Estimates for ideal, clean interfaces

crystal & method & ideal work of separation (W$_{sep}$) [J m-2] \\
\hline
Th(111)/TaB$_2$(10-11) & ML-predicted r2SCAN+rVV10 & 3.01 \\